| crystal | symmetry | case | functional | remark | result |
|---|---|---|---|---|---|
| ScBO4 | I41/amd | O vacancy, in the growth that favours it most | ML-r²SCAN with HSE06 band edges | further charges may be stable | formation energy with Fermi level in mid gap 0.9 eV |
| monoclinic Ga₂AgCsTe₄ | C2/c | - | ML-DD-RSH-CAM with spin-orbit coupling | - | predicted band gap 1.8 eV |
| ErPt₃–6H-SiC(0001) interface | - | - | ML-r²SCAN with HSE06 band edges | this method failed a lab check; 4f levels left out | electron barrier 1.3 eV |
| tetragonal Ti₇Ge₆ | I4₁/a | - | ML-DFT (r2SCAN) | - | predicted band gap 0.0 eV |
| film of amorphous B₂Sn₂O₇ on GaN | - | - | ML-r²SCAN with hybrid band edges | a learned potential made the glass; this method failed a lab check | electron barrier 0.2 eV |
| Sb(0001)/ML WS₂ | - | - | ML-r²SCAN+rVV10 with HSE06 band edges | this method failed a lab check | electron barrier 0.4 eV |
| In₀.₇₅Al₀.₁₈₇₅Ga₀.₀₆₂₅P–CdSe heterointerface (substrate: InP(001)) | - | - | ML-HSE06 with spin–orbit coupling | this method failed a lab check | hole barrier from the first layer into the second 0.2 eV |
| Sc2GaPt4O | Pnma | - | ML-DFT (r2SCAN) | - | predicted band gap 0.0 eV |
| Ni2NbGa | Fm-3m | - | ML-DFT-PBEsol | - | resistivity at 300 K 85 μΩ cm |
| monoclinic WNiTe₄ | P2₁/m | - | ML-r²SCAN+rVV10 | - | shear modulus 23 GPa |
| amorphous Ti75Al17Si8 oxide | - | - | ML-DFT (r2SCAN) | a learned potential made the glass | formation energy -2.9 eV/atom |
| triclinic SrFe₂Se₄O₁₆(010) slab | P1̄ | - | an ML model of the study of adsorption in HSE06+D4 (starting from r²SCAN's structures) | - | adsorption energy of NH3 by HSE06+D4 -1.4 eV |
| monoclinic Ti₂GdLaO₇ | P2₁ | - | ML-r²SCAN+U | - | hole mass 4 m_e |
| cubic IrNiBa₂O₆(111) slab | Fm3̄m | - | ML-r²SCAN+U | - | surface energy 1.0 J/m² |
| cubic GaTh₂Y₄Te₄ | P4̄3m | - | ML-DFT (r2SCAN) | - | resistivity at 300 K 48 μΩ cm |
| BaCd2Sb2 | Pnma | Ba vacancy | ML-hybrid DFT (HSE06) | further charges may be stable | transition level above valence band (0/-1) 0.0 eV |
| GaSb–AlₓGa₁₋ₓSb (x = 0.125) heterointerface (substrate: GaAs(110)) | - | - | ML-HSE06 with spin–orbit coupling | this method failed a lab check | electron barrier from the first layer into the second 0.0 eV |
| rhombohedral LaCoS₃ | R3̄ | Laᵢ center | ML-r²SCAN+rVV10 with HSE06 band edges | further charges may be stable | transition level above valence band (+1/0) 1.4 eV |
| monoclinic Zn₇Mg₃Hf₇N₁₆ | C2/m | - | ML-r²SCANh | - | electronic permittivity 7.0 |
| trigonal GeO₂(101̄1)/orthorhombic ScAlN₂(110) [wurtzite (10-10)] | - | - | ML-r²SCAN+rVV10 with HSE06 band edges | - | valence offset (film less substrate) -2.4 eV |
| R-3m YOF(0001) on C2/c MgGeO3(11-1) | - | - | ML-r²SCAN+rVV10 | this method failed a lab check | work of separation 0.8 J/m² |
| trigonal Ca₂AsP | P3m1 | - | ML-r²SCAN+rVV10 | - | mean electron effective mass 0.3 electron masses |
| trigonal SnIn₄Mg₇(101̄1) slab | P3̄m1 | - | ML-DFT (r2SCAN) | - | work function 3.8 eV |
| monoclinic CuSbSe(100) slab | C2/m | - | ML-r²SCAN+rVV10 | - | work function 4.5 eV |